AgIn2F7 in R-3m, (10-11) surface, from the bulk band edges
functional: ML-HSE
VBM depth below vacuum: 8.54 eV

orthorhombic Y<sub>3</sub>Ti<sub>4</sub>Fe<sub>3</sub>O<sub>15</sub> in Pnma, orthorhombic, (110) slab, from the bulk band edges
functional: ML-r²SCAN+U
VBM depth below vacuum: 3.92 eV

Gd2PdO6 in P212121, (100) surface, from the bulk band edges
functional: ML-r²SCAN
VBM depth below vacuum: 5.62 eV

Gd3CuTiS7 in P63, (11-20) surface, from the bulk band edges
functional: ML-HSE
VBM depth below vacuum: 4.68 eV

SnSb2Te2S2 in Cc, (11-2) surface, from the bulk band edges
functional: ML-r²SCAN+rVV10
VBM depth below vacuum: 4.66 eV

tetragonal Tl<sub>5</sub>Te<sub>2</sub>Br in I4/mcm, tetragonal, (110) slab, from the bulk band edges
functional: ML-HSE
VBM depth below vacuum: 4.16 eV

monoclinic PbCaGaF<sub>7</sub> in P2/c, monoclinic, (111) slab, from the bulk band edges
functional: ML-HSE
VBM depth below vacuum: 8.88 eV

rhombohedral Be<sub>27</sub>PoS<sub>26</sub> in R3m, rhombohedral, (11-20) slab, from the bulk band edges
functional: ML-HSE
VBM depth below vacuum: 5.80 eV

trigonal MgBe<sub>2</sub>(PO<sub>4</sub>)<sub>2</sub> in P-3c1, trigonal, (0001) slab, from the bulk band edges
functional: ML-HSE
VBM depth below vacuum: 8.00 eV

rhombohedral NaBiSe<sub>2</sub> in R-3m, rhombohedral, (0001) slab, from the bulk band edges
functional: ML-r²SCAN
VBM depth below vacuum: 3.56 eV

tetragonal NaSnI<sub>3</sub> in P4/mbm, tetragonal, (201) slab, from the bulk band edges
functional: ML-r²SCAN+rVV10
VBM depth below vacuum: 5.01 eV

Ru2ZrSi in Fm-3m, (100) surface, from the bulk band edges
functional: ML-r²SCAN
VBM depth below vacuum: 2.96 eV

monoclinic K<sub>2</sub>Ti<sub>2</sub>Be<sub>3</sub>Cd<sub>2</sub>P<sub>6</sub> in P2<sub>1</sub>/c, monoclinic, (010) slab, from the bulk band edges
functional: ML-r²SCAN+rVV10
VBM depth below vacuum: 3.31 eV

rhombohedral Sr<sub>2</sub>Y<sub>2</sub>NiTe<sub>2</sub>O<sub>12</sub> in R-3, rhombohedral, (10-14) slab, from the bulk band edges
functional: ML-HSE
VBM depth below vacuum: 7.02 eV

orthorhombic Ba<sub>3</sub>VN<sub>3</sub> in Cmcm, orthorhombic, (110) slab, from the bulk band edges
functional: ML-r²SCAN
VBM depth below vacuum: 1.89 eV

rhombohedral Ba<sub>3</sub>GdInSe<sub>6</sub> in R-3c, rhombohedral, (11-20) slab, from the bulk band edges
functional: ML-HSE
VBM depth below vacuum: 4.45 eV

CaSi2La2O8 in Pnma, (001) surface, from the bulk band edges
functional: ML-HSE
VBM depth below vacuum: 6.92 eV

monoclinic Sn<sub>2</sub>SiSe<sub>6</sub> in C2/c, monoclinic, (101) slab, from the bulk band edges
functional: ML-r²SCAN+rVV10
VBM depth below vacuum: 5.85 eV

Gd3SbO3 in Cm, (010) surface, from the bulk band edges
functional: ML-HSE
VBM depth below vacuum: 2.82 eV

orthorhombic Y<sub>4</sub>GaSbS<sub>9</sub> in Aea2, orthorhombic, (120) slab, from the bulk band edges
functional: ML-HSE
VBM depth below vacuum: 6.50 eV

chalcopyrite MgSiSb<sub>2</sub>, (112) slab, from the bulk band edges
functional: ML-r²SCAN+rVV10
VBM depth below vacuum: 4.93 eV

tetragonal CH<sub>5</sub>B<sub>9</sub>Br<sub>5</sub>Cs in P4/nmm, tetragonal, (101) slab, from the bulk band edges
functional: ML-r²SCAN+rVV10
VBM depth below vacuum: 6.54 eV

tetragonal CuMnInSe<sub>3</sub> in P-4, tetragonal, (101) slab, from the bulk band edges
functional: ML-r²SCAN+rVV10
VBM depth below vacuum: 5.46 eV

NiGa4O7 in Cmcm, (100) surface, from the bulk band edges
functional: ML-r²SCAN+U
VBM depth below vacuum: 7.28 eV